Output of a DFT surrogate for known or invented materials (not calculations):

Crystal	Symmetry	System	Method	Remark	ΔHf (EF = E_VBM + Eg/2) [eV]
Cu2CdGeTe2Se2	Fmm2	aluminum incorporated on the germanium sublattice, Δμ at the growth limit of lowest defect ΔHf	ML-r2SCAN+rVV10 with HSE06 band edges	further charges may be stable	0.5
Sr2GaGeN	P2_1/m	erbium incorporated on the strontium sublattice, Δμ at the growth limit of lowest defect ΔHf	ML-r2SCAN+rVV10 with HSE06 band edges	further charges may be stable	0.9
Cu2MgSiSe4	Pmn21	Al on Si's site, in the growth that favours it most	ML-r2SCAN with HSE06 band edges	further charges may be stable	0.0
Ga7AlSb8	F-43m	Ni on Ga's site, in the growth that favours it most	ML-r2SCAN+rVV10 with HSE06 band edges	further charges may be stable	1.5
Cu2S	P43212	N on S's site, in the growth that favours it most	ML-r2SCAN with HSE06 band edges	further charges may be stable	2.9
Cu6Hg3Bi4S12	R3	copper antisite on the mercury site, Δμ at the growth limit of lowest defect ΔHf	ML-r2SCAN with HSE06 band edges	further charges may be stable	-0.1
Hg3WO6	P-1	oxygen self-interstitial, Δμ at the growth limit of lowest defect ΔHf	ML-r2SCAN with HSE06 band edges	further charges may be stable	2.1
BaSnS3	Pnma	interstitial hydrogen, Δμ at the growth limit of lowest defect ΔHf	ML-r2SCAN+rVV10 with HSE06 band edges	further charges may be stable	0.6
Ba2LaTaO6	P2_1/c	hafnium incorporated on the lanthanum sublattice, Δμ at the growth limit of lowest defect ΔHf	ML-r2SCAN with HSE06 band edges	further charges may be stable	-1.2
ordered Zr0.5Ti0.5O2	P2/c	iron incorporated on the zirconium sublattice, Δμ at the growth limit of lowest defect ΔHf	ML-r2SCAN with HSE06 band edges	further charges may be stable	1.3
AgTa2O6	Pbcn	O vacancy, in the growth that favours it most	ML-r2SCAN with HSE06 band edges	further charges may be stable	1.1
W7MoSe16	P-6m2	Ni on Mo's site, in the growth that favours it most	ML-r2SCAN+rVV10 with HSE06 band edges	further charges may be stable	2.1